# Approximate values from a learned model for real and hypothetical materials

[ML-r2SCAN+rVV10] Ta2PdTe6 bilayer (remark: this method failed a lab check): interfacial work of separation = 0.35 J/m²
[ML-r2SCAN] orthorhombic PtNi3Hf4 (Pmm2): bulk modulus B0 = 167 GPa
[ML-r2SCAN+rVV10] melt-quenched amorphous La2O3–SiO2 (63.9 mol% La2O3, 36.1 mol% SiO2) (remark: a learned potential made the glass): formation energy per atom (E_form) = -3.6 eV/atom
[ML-r2SCAN] monoclinic SnHfCa2N4 (P2/m), (111) surface plane, from the bulk band edges: valence band maximum below the vacuum level = 3.8 eV
[ML-r2SCAN+U+rVV10] monoclinic InZnTlF6 (C2): conduction-band effective mass = 0.9 m0
[ML-r2SCAN+U] orthorhombic NaTeO4 (Cmmm): E_form = -1.2 eV/atom
[ML-r2SCAN] melt-quenched amorphous In11Ge4Sb3Te82 (at.%) (remark: a learned potential made the glass): static dielectric constant ε0 = 36
[ML-r2SCAN] monoclinic Zr4FeSe8 (C2/m), (011) surface plane: workfunction = 4.7 eV